Surrogate-model predictions

## cubic diamond (carbon), molybdenum–aluminum defect pair (Mo_C–Al_C)
estimated HSE06 results
binding energy (positive if they attract) (Al_C(-1) + Mo_C(+2) → Al_C–Mo_C(+1)): 2.76 eV

## quartz (silicon dioxide) [P3_221], yttrium–carbon defect pair (Y_Si–C_O)
estimated HSE06 results
binding energy (positive if they attract) (C_O(0) + Y_Si(-1) → C_O–Y_Si(-1)): 0.04 eV

## α-Al2O3 [R-3c], Fe on Al's site next to Ga on O's site
surrogate HSE06 results
binding energy (positive if they attract) (Fe_Al(0) + Ga_O(+1) → Fe_Al–Ga_O(+1)): 1.73 eV

## CuAu-I ordered In0.5Ga0.5As, tellurium–molybdenum defect pair (Te_As–Mo_In), an ordered alloy
estimated HSE06 results
binding energy (positive if they attract) (Mo_In(0) + Te_As(+1) → Mo_In–Te_As(+1)): 0.17 eV

## zinc-blende cadmium telluride [F-43m], nickel–tantalum defect pair (Ni_i–Ta_Cd)
ML-predicted HSE06 results
remark: shallow levels aren't counted
transition level above valence band (+2/+1): 0.2 eV

## silicon-I, palladium–aluminum defect pair (Pd_Si–Al_Si)
surrogate HSE06 results
binding energy (positive if they attract) (Fermi level at the valence band's top): 1.25 eV

## monoclinic hafnia [P2_1/c], complex of the vanadium interstitial and titanium substituting for hafnium
ML-predicted HSE06 results
remark: shallow levels aren't counted
transition level above valence band (+3/+2): 2.5 eV

## IGZO (InGaZnO4) [P2/m], tungsten–arsenic defect pair (W_Ga–As_Zn), an ordered alloy
estimated HSE06 results
remark: shallow levels aren't counted
transition level above valence band (+2/+1): 2.88 eV